Calculated results with some random noise added

Calculations on Sn on Hf's site next to W on Hf's site in monoclinic HfO2 (P21/c) with approximate HSE06 yield a transition level ε(1+/0) measured from the VBM of 3.29 eV.

Calculations on F replacing O paired with Ti replacing Hf (FO–TiHf) in zircon-type HfSiO4 with approximate HSE06 yield a transition level ε(1+/0) measured from the VBM of 3.18 eV.

Calculations on Cl on O's site next to F on O's site in alpha-Al2O3 (R-3c) with approximate HSE06 yield a transition level ε(0/2-) measured from the VBM of 7.41 eV.

Calculations on C replacing Si paired with N replacing O (CSi–NO) in alpha-quartz SiO2 (P3221) with approximate HSE06 yield a transition level ε(0/1-) measured from the VBM of 3.97 eV.

Calculations on W on Hf's site next to interstitial O in HfZrO4 (Pc) (an ordered alloy) with approximate HSE06 yield a transition level ε(2+/0) measured from the VBM of 2.28 eV.